Estimates, from a fitted model

For each compound: ML-estimated bulk modulus [GPa]; ML-estimated Young's modulus [gigapascals]; ML-estimated shear modulus [gigapascals]
SrHfPb2F10: 58 68 26.9
Ta0.11BW0.89: 360 537 220
Ag3TeNO3 (space group R3c, #161): 44 29.1 10.7
CoPH4C3N2O4: 24 36.6 14.4
F2: 4.0 8.9 3.52
CuPbO3: 54 75 29.1
Mn3BPd6: 160 162 61
ErCoSbO (space group P4/nmm): 100 114 44.8
Sr3CoIr2O9: 160 117 43.5
Ge2Os: 190 242 100
ZnMg2 (space group Pa-3, #205): 46 70 25.4
Hf0.4Ti1.6SnC: 150 217 88
EuBi: 41 48.6 19.5
Zr0.3483Ti0.4617Se2: 42 56 23.0
TaSCl3: 16 23.1 8.9
Fe2.9Sc0.1N1.1: 170 193 72
AgRhSe2: 79 60 22.5
HgPr2S4: 68 66 25.1
BaEuO2Cl: 67 86 33.4
Cs4Te3Ga2Se2: 15 20.3 7.8
Na2SnF6: 31 41.8 16.9
H2Mg(CO3)2: 50 82 32.9
CuBi2S4: 46 47.3 18.4
Au6Ni7: 180 138 49.5
NdMnAsO0.9F0.1 (space group P4/nmm, #129): 75 97 39.0
Y2ZrNbO7: 160 216 85
HgTe2: 30 39.3 15.0
MnO4Ti: 160 232 92
SbBr3F2: 9 13.9 5.4
Be2Ge: 100 209 96
Mn4O5: 160 133 50